These notes report only estimates from a machine-learned model of what the named methods would give, not calculations or measurements. Some random noise has been added.

The binding energy (cost of moving the two defects far apart, all species neutral) obtained with ML-predicted HSE06 for B at a site normally held by W and substitutional Ta on the W site in adjacent positions in the monolayer WSe2 lattice is about 0.6 eV.
ML-predicted r2SCAN+rVV10 relaxed separation work for a layer of Pd(111) on a substrate of BeO(10-10) (wurtzite structure) with 0.55 ML of Al sandwiched between them (remark: this method failed a lab check: a work of adhesion's change between two substrates): 0.53 J/m2.
With ML-predicted HSE06, the complex binding energy (sum of the two neutral formation energies minus that of the neutral pair) for Ni on the Ge sublattice in the first coordination shell of substitutional Be on the Si site in SiGe, ordered as zinc blende (the real alloy is random) is about 0.1 eV.
Here the pair binding energy (energy of the isolated neutral defects minus that of the neutral pair) for one vanadium atom in place of a host Ge atom as a nearest neighbour of the Al interstitial in Ge (Fd-3m) is given by ML-predicted HSE06 as 1.5 eV.
As for In(101) on scheelite-type BaWO4(001) with 6.9 Al atoms per square nanometre where the two meet (remark: this method failed a lab check: a work of adhesion's change between two substrates), the relaxed work of adhesion with ML-predicted r2SCAN+rVV10 comes out at about 0.6 J/m².
ML-predicted HSE06 | the N-on-O substitution next to Si occupying one O site in hexagonal La2O3 | pair binding energy (energy of the isolated neutral defects minus that of the neutral pair) | 1.3 eV
With the ML-predicted r2SCAN functional, the segregation energy (negative when the best interface site is more stable than a site inside the semiconductor) for interstitial Au at the SiGe(001) face beneath a layer of Pt3Si (remark: an idealized interface) works out to -2.2 eV.
Property: segregation energy; system: In occupying one Si site sitting between the Be film and the Si(110) surface (remark: an idealized interface); ML-predicted r2SCAN value: -1.6 eV.
The film-substrate work of separation (including relaxation, with the impurity remaining on the surface where it is more stable) obtained with ML-predicted r2SCAN for Pb(111) deposited over 5.1 O atoms per square nanometre on MgF2(110) (rutile structure) (remark: not checked against measurements) is 0.4 J/m².
The interfacial segregation energy for an extra Al atom between lattice sites in the interfacial region of Lu3Si5/Ge(110) (remark: an idealized interface), according to ML-predicted r2SCAN, is about -2.4 eV.
The value we adopt for the ML-predicted HSE06 neutral binding energy (referenced to the two isolated neutral defects, positive if pairing is favoured) of a defect pair in SiGe (F-43m) with Be on the Si sublattice next to Cr substituting for Si is 0.3 eV.
Question: For the nearest-neighbour pair of one Hf atom in an interstitial position and a single F atom replacing S in zinc-blende ZnS, what is the complex binding energy (sum of the two neutral formation energies minus that of the neutral pair) in ML-predicted HSE06? Answer: 2.0 eV.
For Sn at a site normally held by Al as a nearest neighbour of an empty O lattice site in θ-Al2O3, we find the ML-predicted HSE06 neutral binding energy (referenced to the two isolated neutral defects, positive if pairing is favoured) to be about 2.4 eV.
